crystal  theory  electron Schottky barrier [eV]
platinum(111) on top of magnesium titanate (0001)  ML-r2SCAN+rVV10 with HSE06 band edges  3.32
CuPd(110) on SiC(11−20) (4H structure)  ML-r2SCAN+rVV10 with HSE06 band edges  1.68
molybdenum(110) on top of magnesium silicon nitride (010)  ML-r2SCAN+rVV10 with HSE06 band edges  2.59
Ag(111) on Li3PO4(110) (lithiophosphate structure)  ML-r2SCAN+rVV10 with HSE06 band edges  4.86
iron(110) on top of Al2SiO5(101)  ML-r2SCAN+rVV10 with HSE06 band edges  2.75
cobalt aluminide (110) on top of rutile-type germanium dioxide (110)  ML-r2SCAN+rVV10 with HSE06 band edges  0.74
Os(0001) on BeAl2O4(101) (olivine structure)  ML-r2SCAN+rVV10 with HSE06 band edges  4.80
palladium(111) on top of tellurium dioxide (101)  ML-r2SCAN+rVV10 with HSE06 band edges  1.95